crystal & space group & case & theory & remark & result \\
\hline
Ge2IrNb (001) surface & Immm, no. 71 & - & ML-r2SCAN & - & WF 4.51 eV \\
O20Pd3Pt2Sr6Y3 & P4/mmm, no. 123 & - & ML-r2SCAN & - & predicted energy gap 0.00 eV \\
Bi2CaF4Se2 & I4/mmm, no. 139 & T/K = 300 & ML-r2SCAN & - & monoisotopic lattice thermal conductivity 1.59 W/m-K \\
Na0.5K0.5TaO3/YSc0.25Al0.75O3, coherently strained to (001)-oriented LaAlO3 & - & - & an ML model of a dielectric-dependent hybrid + spin-orbit coupling & this method failed a lab check & band offset CBM(YAl0.75Sc0.25O3) − CBM(K0.5Na0.5TaO3) 3.09 eV \\
Si/GaAs, coherently strained to (001)-oriented GaAs & - & - & ML-HSE06 + spin-orbit coupling & this method failed a lab check & band offset CBM(GaAs) − CBM(Si) 0.62 eV \\
ordered CaSe0.2Te0.8 & P1, no. 1 & - & ML-r2SCAN+rVV10 & - & average lattice thermal conductivity κL at 300 K without isotope scattering (Boltzmann transport equation, r2SCAN) 3.8 W/m-K \\
non-crystalline As-Ge-Ag-Ga (26 at.% Ge, 12 at.% Ag and 4 at.% Ga, balance As) & - & - & ML-r2SCAN with HSE06's shift & a learned potential made the glass; this method failed a lab check & predicted Tauc bandgap Eg 0.42 eV \\
film of La(111) on B2O3(01−11) (trigonal boria structure) & - & - & ML-r2SCAN+rVV10 & this method failed a lab check & work of interfacial separation per unit area 0.87 J m⁻² \\